Properties predicted by machine learning for possibly hypothetical materials

## CuAu₂InO₆ (C2/c, No. 15)
ML-r2SCAN+rVV10 results
hole eff. mass: 3.4 mₑ